Machine-learning estimates for possibly hypothetical materials (not first-principles results):

## crystalline TaC/HfO2
ML-DFT-r2SCAN results
remark: a learned potential made the glass; this method failed a lab check
metal gate effective work function: 3.88 eV

## Al3Be/SiO2
ML-DFT-r2SCAN results
remark: a learned potential made the glass; this method failed a lab check
metal gate effective work function: 3.84 eV

## NbSn on amorphous SiO2
ML-DFT-r2SCAN results
remark: a learned potential made the glass; this method failed a lab check
metal gate effective work function: 4.45 eV

## RhTi/HfSiO4, interfacial oxygen 2 nm⁻²
ML-DFT-r2SCAN results
remark: a learned potential made the glass; this method failed a lab check
metal gate effective work function: 4.35 eV

## Zn3Be on amorphous SiO2
ML-DFT-r2SCAN results
remark: a learned potential made the glass; this method failed a lab check
metal gate effective work function: 4.00 eV

## BiLa on amorphous ZrO2
ML-DFT-r2SCAN results
remark: a learned potential made the glass; this method failed a lab check
metal gate effective work function: 3.55 eV

## crystalline Mo3WN4 on amorphous Al2O3
ML-DFT-r2SCAN results
remark: a learned potential made the glass; this method failed a lab check
metal gate effective work function: 4.26 eV

## Os3Hf on amorphous Al2O3 with 4.5 O/nm² between them
ML-DFT-r2SCAN results
remark: a learned potential made the glass; this method failed a lab check
metal gate effective work function: 4.52 eV

## largely disordered CaNb/ZrO2, interfacial oxygen 7 nm⁻²
ML-DFT-r2SCAN results
remark: a learned potential made the glass; this method failed a lab check
metal gate effective work function: 3.47 eV

## Y3Pt/SiO2
ML-DFT-r2SCAN results
remark: a learned potential made the glass; this method failed a lab check
metal gate effective work function: 3.18 eV

## crystalline Y on amorphous ZrO2
ML-DFT-r2SCAN results
remark: a learned potential made the glass; this method failed a lab check
metal gate effective work function: 3.51 eV

## BePd/Al2O3
ML-DFT-r2SCAN results
remark: a learned potential made the glass; this method failed a lab check
metal gate effective work function: 4.20 eV